Estimates for ideal, clean interfaces

Within estimated r²SCAN+rVV10, Pnma ZrGe(001)/P2₁/m NbSe₃(101̄) is found to have a separation work of 0.8 J m⁻².

La(001) on Sr-ended SrMoO3(001) (cubic perovskite structure) was studied in estimated r²SCAN+rVV10 (remark: this method has passed no lab check, and failed one on pairs that react), where its ideal work of separation (W_sep) equals 1.31 J m⁻².

Within estimated r²SCAN+rVV10, Pm3̄m Ni₃Ge(100)/Fm3̄m PbF₂(111) (remark: this method failed a lab check: work of separation) is found to have a separation work of 1.04 J m⁻².

Cmc2₁ Si₂N₂O(100)/R3̄c NaNO₃(101̄1) was studied in estimated r²SCAN+rVV10, where its separation work equals 1.62 J m⁻².

P63/mmc Ru(10-11) on Pm-3m SrHg(110) was studied in estimated r²SCAN+rVV10, where its separation work equals 2.6 J m⁻².

the Ce(001)–TiSi₂(111) (C49 type) interface was studied in estimated r²SCAN+rVV10 (remark: this method has passed no lab check, and failed one on pairs that react), where its ideal work of separation (W_sep) equals 3.01 J m⁻².

P21/c MoO2(010) on Pm-3m SrHg(111) was studied in estimated r²SCAN+rVV10, where its separation work equals 1.95 J m⁻².

Within estimated r²SCAN+rVV10, P6₃/mcm Y₅Ge₃(101̄0)/P6₃/mmc BaAgSb(0001) (remark: this method failed a lab check: work of separation) is found to have a separation work of 1.09 J m⁻².

Within estimated r²SCAN+rVV10, P6/mmm BaAg5(10-10) on Pnma TcP3(100) (remark: this method failed a lab check: work of separation) is found to have a separation work of 1.55 J m⁻².

Within estimated r²SCAN+rVV10, P4/mmm BaNb₄O₆(001)/Fd3̄m LiGa(110) is found to have a separation work of 1.29 J m⁻².

Within estimated r²SCAN+rVV10, P6₃/mmc C(0001)/C2/m Nb₂Se(001) is found to have a separation work of 0.38 J m⁻².

Im-3m Na(110) on Im-3m Cs(100) was studied in estimated r²SCAN+rVV10, where its separation work equals 0.23 J m⁻².

Fm3̄m SrS(100)/I4/mmm PbF₄(001) was studied in estimated r²SCAN+rVV10, where its separation work equals 1.05 J m⁻².

Within estimated r²SCAN+rVV10, Fm3̄m Rb₂S(111)/F4̄3m InSb(111)A is found to have a separation work of 0.39 J m⁻².

the Ni(001)–Ti-terminated 312 MAX-type Ti₃SiC₂(0001) interface was studied in estimated r²SCAN+rVV10 (remark: this method has passed no lab check, and failed one on pairs that react), where its ideal work of separation (W_sep) equals 5.32 J m⁻².

P6₃/mmc V₂AlC(0001)/I4/mmm TiAl₃(112) was studied in estimated r²SCAN+rVV10, where its separation work equals 4.35 J m⁻².